# Machine-learning estimates

Formula & Space group & Method & G [GPa] \\
\hline
SrBi4O7 & Pmn21 & ML-DFT (r2SCAN) & 17.1 \\
V3Sc4C7 & P63/m & ML-DFT (r2SCAN) & 120 \\